| Crystal | Theory | Remark | Result |
|---|---|---|---|
| Sb16Te43Se41 glass (at.%) | ML-hybrid DFT (HSE06) | a learned potential made the glass | estimated band gap excluding tail states 1.28 eV |
| amorphous Ta oxynitride with 5% N | ML-DFT (r2SCAN) | a learned potential made the glass | estimated electronic gap counting tail states 3.20 eV |